Surrogate-model predictions

We ran ML-predicted hybrid DFT (HSE06) on Mg replacing Si adjacent to the Si vacancy (Mg_Si–V_Si) in zircon-type HfSiO4 and found that its binding energy (positive if they attract) (Mg_Si(+1) + v_Si(0) → Mg_Si–v_Si(+1)) is 1.85 eV.

When Sc hopping between interstitial positions in zincblende ZnS (3+ charge state) is calculated with estimated DFT (r2SCAN), the migration barrier is 1.37 eV.

When Ag on a lattice site adjacent to N on a lattice site (Ag_Si–N_Si) in Si-I is calculated with surrogate hybrid DFT (HSE06) (remark: shallow levels aren't counted), the transition level above valence band (0/-1) is 0.68 eV.

When Zn on a lattice site adjacent to C in an interstitial position (Zn_Ge–C_i) in α-Ge is calculated with surrogate hybrid DFT (HSE06) (remark: shallow levels aren't counted), the transition level above valence band (0/-1) is 0.29 eV.

We ran estimated hybrid DFT (HSE06) on interstitial Fe next to interstitial Li in monoclinic HfO2 in P21/c and found that its binding energy (positive if they attract) (Fermi level at the conduction band's bottom) is 0.26 eV.

When F replacing O adjacent to the O vacancy (F_O–V_O) in cuprite Cu2O is calculated with estimated hybrid DFT (HSE06), the binding energy (positive if they attract) (Fermi level at the valence band's top) is -0.08 eV.

When N in an interstitial position adjacent to an O interstitial (N_i–O_i) in β-Ga2O3 is calculated with ML-hybrid DFT (HSE06) (remark: shallow levels aren't counted), the transition level below conduction band (+1/0) is 1.7 eV.

We ran surrogate hybrid DFT (HSE06) on interstitial Cl next to interstitial H in monoclinic ZrO2 in P21/c and found that its binding energy (positive if they attract) (between neutral defects) is 2.14 eV.

When N replacing O adjacent to C in an interstitial position (N_O–C_i) in θ-Al2O3 in No. 12 is calculated with ML-estimated hybrid DFT (HSE06), the binding energy (positive if they attract) (N_O(-1) + C_i(+1) → N_O–C_i(0)) is 1.98 eV.

When Be on Ca's site next to Cu on Ca's site in CaF2 in Fm-3m is calculated with estimated hybrid DFT (HSE06), the binding energy (positive if they attract) (Be_Ca(0) + Cu_Ca(+1) → Be_Ca–Cu_Ca(+1)) is 0.81 eV.

We ran ML-estimated hybrid DFT (HSE06) on Cl replacing O adjacent to Mo replacing In (Cl_O–Mo_In) in bixbyite In2O3 and found that its binding energy (positive if they attract) (Cl_O(+1) + Mo_In(+1) → Cl_O–Mo_In(+2)) is -0.46 eV.

We ran estimated hybrid DFT (HSE06) on Au hopping between interstitial positions in rhombohedral YOF (1+ charge state) and found that its migration barrier is 1.31 eV.

We ran ML-predicted hybrid DFT (HSE06) on Ag on Zn's site next to interstitial K in wurtzite ZnO in P63mc (remark: shallow levels aren't counted) and found that its transition level above valence band (+1/0) is 0.66 eV.

When Ga replacing C adjacent to Ge replacing Si (Ga_C–Ge_Si) in 3C-SiC is calculated with ML-estimated hybrid DFT (HSE06) (remark: shallow levels aren't counted), the transition level above valence band (+1/0) is 0.64 eV.

When F on Si's site next to Mg on Si's site in zinc-blende SiGe in F-43m (an ordered alloy) is calculated with ML-estimated hybrid DFT (HSE06), the binding energy (positive if they attract) (between neutral defects) is 2.16 eV.

We ran surrogate DFT (r2SCAN) on diffusion of Mo-site Hf via Mo vacancies in bcc Mo and found that its migration barrier is 1.57 eV.

When In replacing Si adjacent to a Si-on-O antisite (In_Si–Si_O) in zircon-type ZrSiO4 is calculated with ML-estimated hybrid DFT (HSE06), the binding energy (positive if they attract) (In_Si(-1) + Si_O(+4) → In_Si–Si_O(+3)) is 3.3 eV.

We ran ML-estimated hybrid DFT (HSE06) on Cu in an interstitial position adjacent to Fe in an interstitial position (Cu_i–Fe_i) in anatase (TiO2) (remark: shallow levels aren't counted) and found that its transition level above valence band (+6/+5) is 0.31 eV.

When Ta hopping between interstitial positions in β-Si3N4 (1+ charge state) is calculated with surrogate DFT (r2SCAN), the migration barrier is 0.97 eV.

When Re migration by the vacancy mechanism in ZnSe in F-43m (zinc-blende, on Zn's site, paired with a vacancy of Zn, charge -2) is calculated with ML-estimated DFT (r2SCAN), the migration barrier is 1.72 eV.

We ran estimated hybrid DFT (HSE06) on Te replacing As adjacent to Ti replacing Ga (Te_As–Ti_Ga) in cubic GaAs (remark: shallow levels aren't counted) and found that its transition level above valence band (+2/+1) is 0.21 eV.

We ran ML-predicted hybrid DFT (HSE06) on Re on Mo's site next to Re on Mo's site in 2H-MoS2 in P63/mmc (remark: shallow levels aren't counted) and found that its transition level above valence band (+1/0) is 0.77 eV.

We ran estimated hybrid DFT (HSE06) on As on Hf's site next to Mg on Hf's site in HfZrO4 in Pc (an ordered alloy) and found that its binding energy (positive if they attract) (Fermi level at the host's own trapped hole's level) is 0.35 eV.

We ran ML-predicted hybrid DFT (HSE06) on B on Al's site next to P on N's site in wurtzite AlN in P63mc and found that its binding energy (positive if they attract) (B_Al(0) + P_N(+1) → B_Al–P_N(+1)) is 1.32 eV.